Properties predicted by machine learning for real and hypothetical materials (not first-principles results).

1. amorphous (SiO2)0.571(Y2O3)0.236(Al2O3)0.193: ML-HSE06 (remark: a learned potential made the glass) predicted gap with tail states 5.7 eV
2. amorphous Si0.43Al0.38Ti0.11Sc0.08O1.098N0.448: ML-r²SCAN (remark: a learned potential made the glass) predicted gap with tail states 2.3 eV
3. amorphous As27Te66Se7 (at.%): ML-HSE06 (remark: a learned potential made the glass) predicted band gap (tail states excluded) 1.3 eV
4. amorphous Sb33Te67 (at.%): ML-r2SCAN+D3 (remark: a learned potential made the glass) predicted band gap (tail states excluded) 0.9 eV